Machine-learning estimates, not calculations

## hexagonal magnesium(10-10) on orthorhombic ruthenium diarsenide (010)
surrogate r2SCAN+rVV10 results
remark: this method failed a lab check: work of separation
work of separation W_sep: 1.9 J/m²

## cubic Ba3SnO(100) on orthorhombic Gd3GaO6(110)
surrogate r2SCAN+rVV10 results
remark: this method failed a lab check: work of separation
work of separation W_sep: 1.28 J/m²

## orthorhombic Cu3Al(021) on orthorhombic Ir2Si(001)
surrogate r2SCAN+rVV10 results
work of separation W_sep: 4.1 J/m²

## cubic copper(100) on orthorhombic zirconia(110)
surrogate r2SCAN+rVV10 results
remark: this method failed a lab check: work of separation
work of separation W_sep: 1.5 J/m²

## cubic nickel(111) on cubic yttrium dihydride (111)
surrogate r2SCAN+rVV10 results
work of separation W_sep: 2.7 J/m²

## hexagonal molybdenum mononitride (10-10) on orthorhombic barium hydride (100)
surrogate r2SCAN+rVV10 results
remark: this method failed a lab check: work of separation
work of separation W_sep: 2 J/m²

## Cmc21 MoP2(010) on P63/mmc Ta2GaC(0001)
surrogate r2SCAN+rVV10 results
work of separation W_sep: 3.51 J/m²

## P63/mmc Zr2InN(0001) on Cmcm FeAl6(100)
surrogate r2SCAN+rVV10 results
work of separation W_sep: 3.34 J/m²

## orthorhombic Y3Ge5(001) on hexagonal tungsten diselenide (0001)
surrogate r2SCAN+rVV10 results
remark: this method failed a lab check: work of separation
work of separation W_sep: 0.36 J/m²

## cubic titanium nitride (100) on orthorhombic scandium digermanide (001)
surrogate r2SCAN+rVV10 results
work of separation W_sep: 1.34 J/m²

## P63/mmc WB2(0001) on Cmcm TlI(010)
surrogate r2SCAN+rVV10 results
remark: this method failed a lab check: work of separation
work of separation W_sep: 1.21 J/m²

## monoclinic Pd7Se2(001) on tetragonal zirconia(100)
surrogate r2SCAN+rVV10 results
remark: this method failed a lab check: work of separation
work of separation W_sep: 0.95 J/m²

## hexagonal chromium aluminum carbide (10-10) on orthorhombic vanadium monoboride (010)
surrogate r2SCAN+rVV10 results
work of separation W_sep: 4.11 J/m²

## hexagonal Pt2Si3(0001) on monoclinic tantalum diarsenide (10-1)
surrogate r2SCAN+rVV10 results
work of separation W_sep: 1.48 J/m²

## hexagonal nickel arsenide (10-11) on orthorhombic germanium selenide (100)
surrogate r2SCAN+rVV10 results
remark: this method failed a lab check: work of separation
work of separation W_sep: 1.12 J/m²

## monoclinic Pt3Si(110) on monoclinic SrGa4O7(100)
surrogate r2SCAN+rVV10 results
remark: this method failed a lab check: work of separation
work of separation W_sep: 2.27 J/m²